Machine-learning estimates for possibly hypothetical materials:

| compound | symmetry | functional | remark | result |
|---|---|---|---|---|
| ScPd6Cu | P4/mmm | ML-r2SCAN meta-GGA | - | C_abs/V of a small sphere in water (400–700 nm) 13.0 μm²/μm³ |
| GaFeSn | Imma | ML-r2SCAN meta-GGA | - | real part of the dielectric function at 633 nm 1.5 |
| AcI₃ | P6₃/m | ML-r2SCAN + SOC | - | conduction-band spin splitting 0.0 meV |
| Ca2Cr15Si2Ag4As | Immm | ML-r2SCAN meta-GGA | - | hyperbolic spectral bandwidth Δ(ħω) 0.000 eV |
| BiLaTl₂Se₄ | P2/m | ML-r2SCAN+rVV10 shifted to the HSE06 gap | - | refractive index extrapolated to infinite wavelength 3.29 |
| Ga3SnGe6O17 | Pca21 | ML-r2SCAN meta-GGA | - | normal-incidence reflectivity from ε∞ 0.105 |
| Ti5C3Se2 | R-3m | ML-r2SCAN meta-GGA | - | real part of the dielectric function at 633 nm 2.8 |
| Sr2MgV3Pd4 | P-4m2 | ML-r2SCAN meta-GGA | - | interband part of Im ε(ω) at a photon energy of 1.5 eV 23.4 |
| Ni₆CuGa₇Al₃Sc | Imm2 | ML-r2SCAN meta-GGA | - | C_abs/V of a small sphere in water (400–700 nm) 14.2 μm²/μm³ |
| WN/Si (001) Schottky contact | - | ML-r2SCAN with HSE06 band edges | this method failed a lab check | Schottky barrier to the valence band 0.67 eV |
| Ni3Pd4Cu2 | C2/m | ML-r2SCAN meta-GGA | - | reflectance dip wavelength 493 nm |
| PtNi₂Ag₂O₆ | C2/m | ML-r2SCAN+U | - | charge-current spin polarization Pj 100 % |
| P6/mmm YB2(10-11) on P-6m2 WN(10-10) | - | ML-r2SCAN+rVV10 | - | work function difference (film minus the substrate) -1.78 eV |
| Cd (0001)/Ti-terminated aluminium diboride-structured TiB₂ (0001) interface | - | ML-r2SCAN+rVV10 | this method failed a lab check | Young contact angle θY 0 degrees |
| Be (0001)/Nb-terminated 211 MAX-structured Nb₂AlC (0001) interface | - | ML-r2SCAN+rVV10 | - | interfacial distance 2.06 Å |
| Rh(111) on NiSi2(111) (fluorite structure) | - | ML-r2SCAN+rVV10 | - | interfacial distance 1.76 Å |